ML estimates for materials that may not exist (not simulated directly):

[ML-HSE06 with spin–orbit coupling] In0.8125Ga0.1875P/In0.9375Al0.0625P grown on In0.875Al0.125As(110) (remark: this method failed a lab check): VBO (In0.8125Ga0.1875P relative to In0.9375Al0.0625P) = 0.08 eV